## IrO2(110)/1L-BiOI junction
ML-r2SCAN+rVV10 with HSE06 band edges results
remark: this method failed a lab check
electron barrier: 0.02 eV

## RhTe2/1L-GaSe junction
ML-r2SCAN+rVV10 with HSE06 band edges results
remark: this method failed a lab check
electron barrier: 1.46 eV

## Sb(0001)/1L-ZrSe3 junction
ML-r2SCAN+rVV10 with HSE06 band edges results
remark: this method failed a lab check
electron barrier: 0.40 eV

## TiC(100)/1L-SnSe2 junction
ML-r2SCAN+rVV10 with HSE06 band edges results
remark: this method failed a lab check
electron barrier: 0.08 eV

## NiAl(110)/1L-WS2 junction
ML-r2SCAN+rVV10 with HSE06 band edges results
remark: this method failed a lab check
electron barrier: 0.68 eV

## PdTe2/1L-ZrS2 junction
ML-r2SCAN+rVV10 with HSE06 band edges results
remark: this method failed a lab check
electron barrier: 0.30 eV

## CuZn(110)/1L-BiOCl junction
ML-r2SCAN+rVV10 with HSE06 band edges results
remark: this method failed a lab check
electron barrier: -0.12 eV

## CoSi2(111)/1L-SnO junction
ML-r2SCAN+rVV10 with HSE06 band edges results
remark: this method failed a lab check
electron barrier: 1.58 eV

## monolayer SnS on Y(10-10)
ML-r2SCAN+rVV10 with HSE06 band edges results
remark: this method failed a lab check
electron barrier: 0.84 eV

## TiS2/1L-α-In2Se3 (octahedral In down) junction
ML-r2SCAN+rVV10 with HSE06 band edges results
remark: this method failed a lab check
electron barrier: 0.47 eV

## Ti2CCl2/1L-HfS2 junction
ML-r2SCAN+rVV10 with HSE06 band edges results
remark: this method failed a lab check
electron barrier: 0.25 eV

## ZrC(100)/1L-MoSi2N4 junction
ML-r2SCAN+rVV10 with HSE06 band edges results
remark: this method failed a lab check
electron barrier: 0.18 eV

## monolayer α-In2Se3 (octahedral In down) on Zn(10-10)
ML-r2SCAN+rVV10 with HSE06 band edges results
remark: this method failed a lab check
electron barrier: -0.49 eV

## monolayer WSSe (S side down) on IrO2(110)
ML-r2SCAN+rVV10 with HSE06 band edges results
remark: this method failed a lab check
electron barrier: 1.41 eV

## PdTe2/1L-TiS3 junction
ML-r2SCAN+rVV10 with HSE06 band edges results
remark: this method failed a lab check
electron barrier: 0.34 eV

## Cd(10-10)/1L-PtSe2 junction
ML-r2SCAN+rVV10 with HSE06 band edges results
remark: this method failed a lab check
electron barrier: 0.68 eV

## Ir(110)/1L-antimonene junction
ML-r2SCAN+rVV10 with HSE06 band edges results
remark: this method failed a lab check
electron barrier: 0.96 eV

## CoSi2(110)/1L-phosphorene junction
ML-r2SCAN+rVV10 with HSE06 band edges results
remark: this method failed a lab check
electron barrier: 0.58 eV

## Pb(111)/1L-MoSSe (Se side down) junction
ML-r2SCAN+rVV10 with HSE06 band edges results
remark: this method failed a lab check
electron barrier: 0.60 eV

## VS2/1L-α-In2Se3 (tetrahedral In down) junction
ML-r2SCAN+rVV10 with HSE06 band edges results
remark: this method failed a lab check
electron barrier: 1.28 eV

## Zn(0001)/1L-WSe2 junction
ML-r2SCAN+rVV10 with HSE06 band edges results
remark: this method failed a lab check
electron barrier: 0.72 eV

## VSe2/1L-Sb2Te3 junction
ML-r2SCAN+rVV10 with HSE06 band edges results
remark: this method failed a lab check
electron barrier: 0.42 eV

## Mg(0001)/1L-PtS2 junction
ML-r2SCAN+rVV10 with HSE06 band edges results
remark: this method failed a lab check
electron barrier: 1.24 eV

## monolayer TiS3 on Cu(111)
ML-r2SCAN+rVV10 with HSE06 band edges results
remark: this method failed a lab check
electron barrier: 0.19 eV